Neural-network predictions.

- LaTiNi2Zn (P3m1): ML-r2SCAN Fermi-level density of states 0.80 per eV per atom
- Cu2SbTeAsSe (Cm): ML-r2SCAN Fermi-level density of states 0.148 per eV per atom